## orthorhombic CuTe (Cmcm, orthorhombic)
ML-r²SCAN results
ρ(300 K): 32 μΩ·cm

## Pt(001) on Nb2C(0001) (anti-CdI2 structure)
ML-r2SCAN+rVV10 results
remark: this method failed a lab check
ideal work of separation (W_sep): 6.2 J m-2

## monoclinic BaGeAsP (Cc, monoclinic), Al_Ge
ML-HSE06 results
remark: further charges may be stable
(0/−) defect level above the top of the valence band: 0.0 eV

## tetragonal NH4AlGeO4 (I-4, tetragonal)
ML-r²SCAN results
formation energy: -1.5 eV per atom

## orthorhombic Rb2Au2SnS4 (Fddd, orthorhombic), (011) surface, from the bulk band edges
ML-r2SCAN+rVV10 results
ionisation energy: 4.8 eV

## WNiP6 (C2/m)
ML-r²SCAN results
modulus of rigidity: 98 GPa

## β-(Al0.625Ga0.375)2O3/β-Al0.25In0.25Ga1.5O3 heterojunction, (−201) orientation, at the in-plane lattice constant of β-Al0.5Ga1.5O3
an ML model of a dielectric-dependent hybrid with spin–orbit coupling results
remark: this method failed a lab check
CBO (second layer − the first layer): -1.0 eV

## Ag (111)–SiO2 (001) (α-cristobalite structure) interface
ML-r2SCAN+rVV10 with HSE06 band edges results
n-type SBH: 3.5 eV

## Zr2SeS2 (Fddd), Zr and S on each other's sites, charge: 0
ML-r2SCAN+rVV10 results
antisite pair formation energy (nearby sites): 7.4 eV

## V2ZnNi2TeO10 (Cc)
ML-r²SCAN results
bulk modulus B: 90 GPa

## Si–Ti–O–N glass (20.8 at.% Si, 15.7 at.% Ti, 45.2 at.% O and 18.4 at.% N)
ML-r²SCAN results
remark: a learned potential made the glass
static dielectric constant: 12

## a-SiO2/(Al,Ga)O_x/a-HfO2 (Al:Ga = 75:25 in the interlayer)
ML-r²SCAN results
remark: a learned potential made the glass; this method failed a lab check; the HfO2 is largely crystalline
ΔV_th: 0.20 V